Q: What does ML-r2SCAN give for tetragonal AlAuNb (I4mm, No. 107)?
A: The ħω_p (intraband, unscreened) is 4.16 eV.